Values estimated by a neural network

With ML-r2SCAN+rVV10, we obtain for a film of LiF (100) on Ge₂Sb₂Te₅ (0001) (remark: this method failed a lab check) an ideal work of separation (W_sep) of 0.23 J m⁻².
With ML-r2SCAN+rVV10, we obtain for a film of Dy (0001) on MoSe₂ (0001) (remark: this method failed a lab check) an ideal work of separation (W_sep) of 1.49 J m⁻².
With ML-r2SCAN+rVV10, we obtain for a film of HoTl (100) on GeSe₂ (001) (P4₂/nmc) (remark: this method failed a lab check) an ideal work of separation (W_sep) of 3.61 J m⁻².
With ML-r2SCAN+rVV10, we obtain for a film of VIr₃ (100) on CaWO₄ (001) (remark: this method failed a lab check) an ideal work of separation (W_sep) of 1.92 J m⁻².
Calculations on a film of LaSe (100) on Bi₂TeO₅ (100) with ML-r2SCAN+rVV10 (remark: this method failed a lab check) yield an ideal work of separation (W_sep) of 1.53 J m⁻².
Calculations on a film of PtSi (100) on TiSi (110) with ML-r2SCAN+rVV10 (remark: this method failed a lab check) yield an ideal work of separation (W_sep) of 2.99 J m⁻².
Calculations on a film of Ti₃Al (0001) on Au (111) with ML-r2SCAN+rVV10 (remark: this method failed a lab check) yield an ideal work of separation (W_sep) of 3.88 J m⁻².
Calculations on a film of FeRh (110) on cubic ZrO₂ (111) with ML-r2SCAN+rVV10 (remark: this method failed a lab check) yield an ideal work of separation (W_sep) of 1.49 J m⁻².
Calculations on a film of WB (001) on CsH (110) with ML-r2SCAN+rVV10 (remark: this method failed a lab check) yield an ideal work of separation (W_sep) of 0.90 J m⁻².
Calculations on a film of Ni₂In₃ (01-11) on MgO (100) with ML-r2SCAN+rVV10 (remark: this method failed a lab check) yield an ideal work of separation (W_sep) of 0.62 J m⁻².
With ML-r2SCAN+rVV10, we obtain for Pnma Ni2Si(001) on P4/nmm ThOS(001) (remark: this method failed a lab check) an ideal work of separation (W_sep) of 1.45 J m⁻².
With ML-r2SCAN+rVV10, we obtain for a film of FeSi (110) on SrCN₂ (01-12) (remark: this method failed a lab check) an ideal work of separation (W_sep) of 0.95 J m⁻².
Calculations on Fm-3m KBr(100) on P4/nmm ThOTe(001) with ML-r2SCAN+rVV10 (remark: this method failed a lab check) yield an ideal work of separation (W_sep) of 0.23 J m⁻².
Calculations on a film of In (110) on MgGeAs₂ (001) with ML-r2SCAN+rVV10 (remark: this method failed a lab check) yield an ideal work of separation (W_sep) of 1.18 J m⁻².
Calculations on a film of MgWO₄ (010) on Ba₂ZnN₂ (110), fit 4 with ML-r2SCAN+rVV10 (remark: this method failed a lab check) yield an ideal work of separation (W_sep) of 0.88 J m⁻².
Calculations on Fd-3m Ge(100) on Fm-3m Cu(111) with ML-r2SCAN+rVV10 (remark: this method failed a lab check) yield an ideal work of separation (W_sep) of 2.33 J m⁻².